Estimated by a model fitted to DFT

{"compound": "m-HfO2", "system": "phosphorus replacing a hafnium atom paired with interstitial lithium", "method": "ML-estimated HSE06", "energy lowering upon pairing, P_Hf(-1) + Li_i(+1) → P_Hf–Li_i(0) [eV]": 0.98}